Estimated by a model fitted to DFT

A nearest-neighbor pair of titanium substituting for hafnium and beryllium in place of one hafnium atom in HfSiO4 [I41/amd] was studied in ML-HSE06 (remark: shallow levels aren't counted), where its transition level above valence band (-2/-3) equals 4.53 eV.
The nearest-neighbour configuration of a single K interstitial and O at a site normally held by As in zinc-blende GaAs [F-43m] was studied in surrogate HSE06, where its binding energy (positive if they attract) (between neutral defects) equals 1.35 eV.
Within ML-estimated HSE06, a complex of a V_Hf vacancy and a Li_i interstitial in polar orthorhombic HfO2 is found to have a binding energy for v_Hf(-2) + Li_i(+1) → v_Hf–Li_i(-1) of 2.46 eV.
Within surrogate HSE06, a complex of beryllium replacing a silicon atom and a phosphorus atom occupying a silicon site in 3C-SiC is found to have a binding energy (attraction positive) for Be_Si(-1) + P_Si(+1) → Be_Si–P_Si(0) of 0.57 eV.
Interstitial H next to interstitial O in 3C-GaP was studied in ML-estimated HSE06 (remark: shallow levels aren't counted), where its CBM-referenced depth of ε(+1/-1) equals 0.84 eV.
C on O moving with a neighbouring V_O in the 0 charge state in Sc2O3 (bixbyite) was studied in ML-predicted r2SCAN, where its diffusion barrier equals 2.05 eV.
A nearest-neighbor pair of a Sc_Al substitution and Mg in place of one Al atom in wurtzite AlN [P63mc] was studied in estimated HSE06, where its binding energy for all-neutral constituents equals 0.04 eV.
Within estimated HSE06, a nearest-neighbor pair of C on the P site and Be replacing an In atom in zinc-blende InP [F-43m] (remark: shallow levels aren't counted) is found to have a -1/-2 ionization level above the VBM of 0.27 eV.